melt-quenched amorphous As30Ga9S61 by ML-r2SCAN+D3 (remark: a learned potential made the glass) => estimated gap without tail states 1.89 eV
melt-quenched amorphous Si0.63Al0.19Ta0.18OxNy (N/(N+O) = 0.24) by ML-r²SCAN (remark: a learned potential made the glass) => estimated gap with tail states 2.72 eV
amorphous S61Mg39 oxide by ML-r²SCAN (remark: a learned potential made the glass) => estimated gap with tail states 4.30 eV
amorphous Al41Si37La22 oxide by ML-r²SCAN (remark: a learned potential made the glass) => estimated gap with tail states 4.33 eV
melt-quenched amorphous La2O3-Al2O3-SiO2 (28.4 mol% Al2O3 and 27.6 mol% SiO2, balance La2O3) by ML-HSE (remark: a learned potential made the glass) => estimated gap with tail states 5.34 eV
melt-quenched amorphous Si0.57Ti0.43OxNy (N/(N+O) = 0.14) by ML-r²SCAN (remark: a learned potential made the glass) => estimated gap with tail states 2.31 eV
melt-quenched amorphous Ga25S55Sb20 by ML-r2SCAN+D3 (remark: a learned potential made the glass) => estimated gap without tail states 1.79 eV
amorphous Ge25Si5Se70 by ML-r2SCAN+D3 (remark: a learned potential made the glass) => estimated gap without tail states 1.78 eV
melt-quenched amorphous As6Ge72S19Si3 by ML-r2SCAN+D3 (remark: a learned potential made the glass) => estimated gap without tail states 1.29 eV
amorphous As23Ga11Te66 by ML-HSE (remark: a learned potential made the glass) => estimated gap without tail states 1.31 eV
melt-quenched amorphous Ga21Ge20S59 by ML-HSE (remark: a learned potential made the glass) => estimated gap without tail states 2.85 eV
melt-quenched amorphous Ga40S54Se6 by ML-HSE (remark: a learned potential made the glass) => estimated gap without tail states 3.00 eV
melt-quenched amorphous Al2O3-MgO-Sc2O3 (41.3 mol% MgO and 12.7 mol% Sc2O3, balance Al2O3) by ML-HSE (remark: a learned potential made the glass) => estimated gap with tail states 5.10 eV
melt-quenched amorphous Al0.42Si0.43Ti0.15OxNy (N/(N+O) = 0.18) by ML-HSE (remark: a learned potential made the glass) => estimated gap with tail states 3.45 eV
melt-quenched amorphous La0.59Si0.36Ti0.05OxNy (N/(N+O) = 0.23) by ML-HSE (remark: a learned potential made the glass) => estimated gap with tail states 4.03 eV
melt-quenched amorphous Si0.92Mg0.08OxNy (N/(N+O) = 0.36) by ML-HSE (remark: a learned potential made the glass) => estimated gap with tail states 4.55 eV